About these data: all values are estimated by a machine-learned model of the named method and are neither calculated nor measured. Some random noise has been added.

With the ML-estimated HSE06 functional, the binding energy for the first-neighbour pair formed by an interstitial Pd atom and the Pt interstitial in silicon (remark: all defects neutral) works out to 0.8 eV.
Q: What is the ML-estimated HSE06 interstitial detachment energy (cost of moving the added interstitial far from the cluster, all species neutral) for Cu at an interstitial site bound to a vacancy whose nearest neighbours include one Bi in Si (Fd-3m)? A: 3.3 eV.
The defect binding energy (pair and separate parts all uncharged, positive means bound) for a single Li atom replacing Si adjacent to the H_i defect in SiGe, ordered as zinc blende (the real alloy is random), according to ML-estimated HSE06, is 2.1 eV.
For the Na_i defect attached to the BV cluster in silicon (remark: all defects neutral), the interstitial trapping energy at the ML-estimated HSE06 level of theory is 2.9 eV.
Checked the ML-estimated HSE06 trap binding energy (last interstitial only, all species neutral, positive if trapped) for Ge (Fd-3m) containing C at an interstitial site attached to the dopant-decorated vacancy SV and got 3.4 eV.
Question: For the defect in germanium made by adding interstitial Ta to a complex of one vacancy and one Be on adjoining lattice sites (remark: all defects neutral), what is the binding energy of the added interstitial in ML-estimated HSE06? Answer: 3.07 eV.
In the case of an interstitial C atom trapped by the vacancy-centred C4V cluster in Ge, the sequential binding energy (energy with which the preformed neutral cluster holds one further neutral interstitial) from ML-estimated HSE06 is 3.7 eV.
Our ML-estimated HSE06 estimate of the capture energy (drop in energy on adding one neutral interstitial to the neutral cluster) for an extra Li atom between lattice sites held at the Al3V cluster in Si is 1.05 eV.
Within ML-estimated HSE06, the interstitial detachment energy (cost of moving the added interstitial far from the cluster, all species neutral) for the complex formed when the Cu interstitial joins a vacancy with four As on neighbouring lattice sites in Si (Fd-3m) comes to 2.68 eV.
ML-estimated HSE06 puts the interstitial trapping energy (energy before capture minus energy after, neutral charge states throughout) for the complex formed when the Ni_i defect joins a vacancy decorated with two Mg on adjacent substitutional sites in Si (Fd-3m) at 2.1 eV.
For the 1NN complex of an interstitial H atom with Fe on the Si sublattice in SiGe, ordered as zinc blende (the real alloy is random) (remark: all defects neutral), we find the ML-estimated HSE06 defect-pair binding energy to be 2.5 eV.
Entry for the complex formed when interstitial Al joins the vacancy-centred Si2V cluster in germanium: ML-estimated HSE06 interstitial detachment energy (cost of moving the added interstitial far from the cluster, all species neutral) = about 6.0 eV.
We report the ML-estimated HSE06 incremental binding energy (separate cluster and interstitial minus the combined complex, all neutral) for an extra Fe atom between lattice sites trapped by a vacancy with three Al on neighbouring lattice sites in Ge (Fd-3m) as about 2.1 eV.
Q: What is the ML-estimated HSE06 stepwise interstitial binding energy for a dopant-vacancy complex of composition S2V in silicon after capturing interstitial Ru (remark: all defects neutral)? A: about 2.1 eV.
